Surrogate-model predictions

La2O3 (space group P-3m1), migration of interstitial Cl, hexagonal, charge +1 by ML-predicted r2SCAN -> migration enthalpy 1.3 eV
β-Ga2O3, P_O + V_O complex carrying total charge -1 by estimated HSE06 -> long-range migration barrier 3.87 eV